| compound | theory | remark | result |
|---|---|---|---|
| amorphous Dy0.8Ba0.2O1.4 on 4H-SiC | ML-r²SCAN with hybrid band edges | a learned potential made the glass; this method failed a lab check; 4f levels left out | CBO (Dy₀.₈Ba₀.₂O₁.₄ relative to 4H-SiC) -0.3 eV |
| a-Ge₂Er₂O₇/Si insulator-semiconductor interface | ML-r²SCAN with hybrid band edges | a learned potential made the glass; this method failed a lab check; 4f levels left out | CBO (Ge₂Er₂O₇ relative to Si) 1.0 eV |
| amorphous La0.6Be0.4O0.79N0.34 on GaN | ML-r²SCAN with hybrid band edges | a learned potential made the glass; this method failed a lab check | CBO (La₀.₆Be₀.₄O₀.₇₉N₀.₃₄ relative to GaN) 1.0 eV |
| a-TiO₂/InSb insulator-semiconductor interface | ML-r²SCAN with hybrid band edges | a learned potential made the glass; this method failed a lab check | CBO (TiO₂ relative to InSb) 1.7 eV |
| a-Al₀.₉Y₀.₁O₁.₅/1L WSe₂ insulator-semiconductor interface | ML-r²SCAN with hybrid band edges | a learned potential made the glass; this method failed a lab check | CBO (Al₀.₉Y₀.₁O₁.₅ relative to WSe₂) 1.5 eV |
| a-Ba₂In₂O₅/InP insulator-semiconductor interface | ML-r²SCAN with hybrid band edges | a learned potential made the glass; this method failed a lab check | CBO (Ba₂In₂O₅ relative to InP) 0.7 eV |
| a-Si₀.₈Nd₀.₂O₁.₉/InGaAs₂ insulator-semiconductor interface | ML-r²SCAN with hybrid band edges | a learned potential made the glass; this method failed a lab check; 4f levels left out | CBO (Si₀.₈Nd₀.₂O₁.₉ relative to InGaAs₂) 4.1 eV |
| a-Ti₀.₆Sn₀.₄O₂/GaN insulator-semiconductor interface | ML-r²SCAN with hybrid band edges | a learned potential made the glass; this method failed a lab check | CBO (Ti₀.₆Sn₀.₄O₂ relative to GaN) 0.4 eV |
| a-Hf₀.₈Al₀.₂O₁.₁₆N₀.₅/GaN insulator-semiconductor interface | ML-r²SCAN with hybrid band edges | a learned potential made the glass; this method failed a lab check | CBO (Hf₀.₈Al₀.₂O₁.₁₆N₀.₅ relative to GaN) 1.2 eV |
| amorphous Ta2Zr2O9 on monolayer MoSe2 | ML-r²SCAN with hybrid band edges | a learned potential made the glass; this method failed a lab check | CBO (Ta₂Zr₂O₉ relative to MoSe₂) 1.0 eV |
| a-Mg₂Nb₂O₇/4H-SiC insulator-semiconductor interface | ML-r²SCAN with hybrid band edges | a learned potential made the glass; this method failed a lab check | CBO (Mg₂Nb₂O₇ relative to 4H-SiC) -0.1 eV |
| amorphous Ga1O0.91N0.39 on 4H-SiC | ML-r²SCAN with hybrid band edges | a learned potential made the glass; this method failed a lab check | CBO (Ga₁O₀.₉₁N₀.₃₉ relative to 4H-SiC) -1.2 eV |
| a-Si₀.₈B₀.₂O₁.₆₃N₀.₁₈/1L MoS₂ insulator-semiconductor interface | ML-r²SCAN with hybrid band edges | a learned potential made the glass; this method failed a lab check | CBO (Si₀.₈B₀.₂O₁.₆₃N₀.₁₈ relative to MoS₂) 3.2 eV |
| amorphous P0.6Al0.4O2.1 on InGaP2 | ML-r²SCAN with hybrid band edges | a learned potential made the glass; this method failed a lab check | CBO (P₀.₆Al₀.₄O₂.₁ relative to InGaP₂) 4.0 eV |
| a-Hf₀.₉Y₀.₁O₁.₁₉P₀.₅₁/4H-SiC insulator-semiconductor interface | ML-r²SCAN with hybrid band edges | a learned potential made the glass; this method failed a lab check | CBO (Hf₀.₉Y₀.₁O₁.₁₉P₀.₅₁ relative to 4H-SiC) 0.1 eV |
| a-Zr₀.₆Ga₀.₄O₁.₈/1L MoS₂ insulator-semiconductor interface | ML-r²SCAN with hybrid band edges | a learned potential made the glass; this method failed a lab check | CBO (Zr₀.₆Ga₀.₄O₁.₈ relative to MoS₂) 1.7 eV |
| a-Nb₀.₈N₀.₂O₂.₅/4H-SiC insulator-semiconductor interface | ML-r²SCAN with hybrid band edges | a learned potential made the glass; this method failed a lab check | CBO (Nb₀.₈N₀.₂O₂.₅ relative to 4H-SiC) -0.1 eV |
| a-Y₀.₉La₀.₁O₁.₅/1L WSe₂ insulator-semiconductor interface | ML-r²SCAN with hybrid band edges | a learned potential made the glass; this method failed a lab check | CBO (Y₀.₉La₀.₁O₁.₅ relative to WSe₂) 2.7 eV |
| amorphous Tm0.6P0.4O1.9 on InGaSb2 | ML-r²SCAN with hybrid band edges | a learned potential made the glass; this method failed a lab check; 4f levels left out | CBO (Tm₀.₆P₀.₄O₁.₉ relative to InGaSb₂) 3.9 eV |
| amorphous Y0.6Ca0.4O1.3 on 4H-SiC | ML-r²SCAN with hybrid band edges | a learned potential made the glass; this method failed a lab check | CBO (Y₀.₆Ca₀.₄O₁.₃ relative to 4H-SiC) -0.3 eV |
| a-Ga₀.₈Ti₀.₂O₁.₁₆N₀.₂₉/GaN insulator-semiconductor interface | ML-r²SCAN with hybrid band edges | a learned potential made the glass; this method failed a lab check | CBO (Ga₀.₈Ti₀.₂O₁.₁₆N₀.₂₉ relative to GaN) 0.7 eV |
| a-Er₂Si₂O₇/Si insulator-semiconductor interface | ML-r²SCAN with hybrid band edges | a learned potential made the glass; this method failed a lab check; 4f levels left out | CBO (Er₂Si₂O₇ relative to Si) 2.1 eV |
| a-Y₂O₃/1L WS₂ insulator-semiconductor interface | ML-r²SCAN with hybrid band edges | a learned potential made the glass; this method failed a lab check | CBO (Y₂O₃ relative to WS₂) 3.1 eV |
| amorphous Hf0.8Ge0.2O2 on SiGe3 | ML-r²SCAN with hybrid band edges | a learned potential made the glass; this method failed a lab check | CBO (Hf₀.₈Ge₀.₂O₂ relative to SiGe₃) 2.2 eV |
| a-Ba₀.₇Hf₀.₃O₁.₃/Si insulator-semiconductor interface | ML-r²SCAN with hybrid band edges | a learned potential made the glass; this method failed a lab check | CBO (Ba₀.₇Hf₀.₃O₁.₃ relative to Si) 1.2 eV |
| amorphous La0.7Nb0.3O1.8 on SiGe | ML-r²SCAN with hybrid band edges | a learned potential made the glass; this method failed a lab check | CBO (La₀.₇Nb₀.₃O₁.₈ relative to SiGe) 1.9 eV |
| a-Nb₀.₇Al₀.₃O₂.₂/GaN insulator-semiconductor interface | ML-r²SCAN with hybrid band edges | a learned potential made the glass; this method failed a lab check | CBO (Nb₀.₇Al₀.₃O₂.₂ relative to GaN) 1.1 eV |
| a-Ta₀.₆N₀.₄O₂.₅/GaN insulator-semiconductor interface | ML-r²SCAN with hybrid band edges | a learned potential made the glass; this method failed a lab check | CBO (Ta₀.₆N₀.₄O₂.₅ relative to GaN) 1.2 eV |
| a-HfMgO₃/In₂AsP insulator-semiconductor interface | ML-r²SCAN with hybrid band edges | a learned potential made the glass; this method failed a lab check | CBO (HfMgO₃ relative to In₂AsP) 3.1 eV |
| a-Sc₀.₇Si₀.₃O₁.₆₅/GaP insulator-semiconductor interface | ML-r²SCAN with hybrid band edges | a learned potential made the glass; this method failed a lab check | CBO (Sc₀.₇Si₀.₃O₁.₆₅ relative to GaP) 2.0 eV |
| a-P₀.₉Mg₀.₁O₂.₃₅/GaN insulator-semiconductor interface | ML-r²SCAN with hybrid band edges | a learned potential made the glass; this method failed a lab check | CBO (P₀.₉Mg₀.₁O₂.₃₅ relative to GaN) 4.8 eV |
| amorphous Mg0.8Hf0.2O1.2 on monolayer WSe2 | ML-r²SCAN with hybrid band edges | a learned potential made the glass; this method failed a lab check | CBO (Mg₀.₈Hf₀.₂O₁.₂ relative to WSe₂) 2.4 eV |